These calculated values have been blurred a little, so none is exact

HfZrO4 in Pc, Sc_Hf substitutional defect and a single C atom replacing O on neighbouring sites, an ordered alloy by approximate HSE06 (remark: the host may rearrange around C_O–Sc_Hf(+5); C_O–Sc_Hf(+5) may not be converged; the host may rearrange around C_O–Sc_Hf(+3)) → ε(+5/+3) above the valence band maximum 2.59 eV
monoclinic ZrO2, nearest-neighbor pair of Sr on the Zr site and La on the Zr site by approximate HSE06 (remark: the host may rearrange around La_Zr–Sr_Zr(-1); the host may rearrange around Sr_Zr(0)) → stabilization energy of the pair in La_Zr(-1) + Sr_Zr(0) → La_Zr–Sr_Zr(-1) 0.28 eV
tetragonal SrTiO3, Al occupying one Ti site paired with La substituting for Sr at nearest-neighbour distance by approximate HSE06 (remark: sensitive to the host's soft mode; the perfect host can distort, which the reference lacks) → +2/0 ionization level above the VBM 0.49 eV
HfSiO4 in I41/amd, As migration by the interstitial mechanism, zircon-type, charge +3 by approximate r2SCAN → long-range migration barrier (in all three dimensions) 1.36 eV
crystalline InGaZnO4, with Ga and Zn ordered in rows, interstitially diffusing Co carrying total charge +2, unpaired electrons: 3 by approximate HSE06 → migration barrier (along [0 1 0]) 0.79 eV
zinc-blende InP in F-43m, missing In atom by approximate HSE06 (remark: v_In can rearrange into a lower defect) → location of ε(-1/-2) above the valence band edge 0.79 eV
2H-MoS2 in P63/mmc, tungsten atom occupying a molybdenum site paired with a vacant molybdenum site by approximate HSE06 → transition level above valence band (0/-1) 0.31 eV
4H-SiC, nearest-neighbor pair of a V_C vacancy and substitutional F on the C sublattice by approximate HSE06 (remark: at or just beyond a band edge in HSE06) → +4/+3 ionization level above the VBM 0.21 eV